According to ML-r2SCAN+rVV10, Pm3̄m TmTl (110) with a Pnma GaO₂H (100) overlayer (remark: this method failed a lab check) has a work of interfacial separation of 1.84 J m-2.

According to ML-r2SCAN+rVV10, glassy silicon boron oxynitride (Si₀.₆₆B₀.₃₄O₁.₅₆₉N₀.₁₇₄) (remark: a learned potential made the glass) has a gravimetric density of 2.14 g cm⁻³.

At the ML-r2SCAN+rVV10 level, amorphous Ga62Si32Zn6 oxide (remark: a learned potential made the glass) shows a formation energy of -2.30 eV atom⁻¹.

According to ML-r2SCAN+rVV10 with HSE06 band edges, I4/mmm Ca4Bi2O(001) on I41/a ZrGeO4(001) has a VBO (film − the substrate) of 5.08 eV.

According to ML-r2SCAN+rVV10, glassy Si₀.₅₁P₀.₃₃Ti₀.₁₃B₀.₀₃Ox (remark: a learned potential made the glass) has a gravimetric density of 2.47 g cm⁻³.

According to ML-r2SCAN, NaFeGe (F-43m) has an E_form of 0.18 eV atom⁻¹.

According to ML-HSE06, lithium replacing calcium in orthorhombic ZrCa₂O₄ (Pnma) (remark: further charges may be stable) has a (+/0) level relative to the valence band maximum of 0.47 eV.

At the ML-HSE06 level, cubic Ac₃NaGeTe₂S (Pm3̄m) shows an E_form of -1.62 eV atom⁻¹.